| Crystal | Theory | Mass per unit volume [g/cm³] |
|---|---|---|
| Ge–Sb–Se glass (36 at.% Ge, 6 at.% Sb and 58 at.% Se) | an ML model of a learned potential | 4.56 |
| Ge–As–Te–Se glass (8 at.% Ge, 28 at.% As, 57 at.% Te and 7 at.% Se) | an ML model of a learned potential | 5.23 |
| Ga–S glass (23 at.% Ga and 77 at.% S) | an ML model of a learned potential | 2.58 |
| amorphous Y37Al33Si27Ti3 oxide | an ML model of a learned potential | 3.68 |
| Ge–As–Te glass (32 at.% Ge, 18 at.% As and 50 at.% Te) | an ML model of a learned potential | 5.21 |
| Si-Y-O-N glass (cation ratio Si:Y = 78:22, N/(N+O) = 0.36) | an ML model of a learned potential | 3.25 |
| glassy Cr–Ga–Sb (80 at.% Cr, 8 at.% Ga and 12 at.% Sb) | an ML model of a learned potential | 4.30 |
| Si-Ti-O-N glass (cation ratio Si:Ti = 83:17, N/(N+O) = 0.36) | an ML model of a learned potential | 2.75 |
| amorphous Si57Y43 oxide | an ML model of a learned potential | 3.59 |
| Ga0.38Hf0.35Al0.27Ox glass | an ML model of a learned potential | 4.84 |
| Si0.62Ti0.21Sc0.17Ox glass | an ML model of a learned potential | 2.65 |
| Si0.46Ta0.42Mg0.12Ox glass | an ML model of a learned potential | 4.51 |
| germanium-selenium glass (10 at.% Ge and 90 at.% Se) | an ML model of a learned potential | 4.02 |
| Si–As–Sb–S glass (8 at.% Si, 28 at.% As, 9 at.% Sb and 55 at.% S) | an ML model of a learned potential | 2.99 |
| Si–As–Te glass (24 at.% Si, 11 at.% As and 65 at.% Te) | an ML model of a learned potential | 4.57 |
| Si–Sb–S glass (6 at.% Si, 18 at.% Sb and 76 at.% S) | an ML model of a learned potential | 2.90 |
| Si0.75La0.13Ta0.12Ox glass | an ML model of a learned potential | 3.32 |
| Ge–Sb–Te–S glass (29 at.% Ge, 9 at.% Sb, 34 at.% Te and 28 at.% S) | an ML model of a learned potential | 4.52 |
| amorphous Ge37Si8Te43Se12 | an ML model of a learned potential | 4.92 |
| amorphous Al59Si34Y7 oxide | an ML model of a learned potential | 2.83 |
| amorphous S81Sc19 oxide | an ML model of a learned potential | 2.95 |
| Te0.54Al0.46Ox glass | an ML model of a learned potential | 4.01 |
| Al0.41Si0.33La0.26Ox glass | an ML model of a learned potential | 3.72 |
| Si0.61La0.39Ox glass | an ML model of a learned potential | 4.00 |
| amorphous Si66Ca34 oxynitride with 39% N | an ML model of a learned potential | 2.97 |
| amorphous Si86Al14 oxynitride with 30% N | an ML model of a learned potential | 2.58 |
| Si-La-O-N glass (cation ratio Si:La = 90:10, N/(N+O) = 0.16) | an ML model of a learned potential | 2.82 |
| amorphous Sb88Ta12 oxide | an ML model of a learned potential | 4.72 |
| Ge–As–Se glass (48 at.% Ge, 18 at.% As and 34 at.% Se) | an ML model of a learned potential | 4.71 |
| amorphous Sr56Sb44 oxide | an ML model of a learned potential | 4.47 |
| Si-Al-O-N glass (cation ratio Si:Al = 71:29, N/(N+O) = 0.32) | an ML model of a learned potential | 2.67 |
| Ge–Te–S glass (17 at.% Ge, 10 at.% Te and 73 at.% S) | an ML model of a learned potential | 2.69 |